Estimated by a model fitted to DFT

Compound	Method	Remark	Work of separation [J/m2]
hexagonal titanium diboride (10-11)/cubic SnF3(100) interface	ML-predicted r²SCAN+rVV10	this method failed a lab check: work of separation	1.1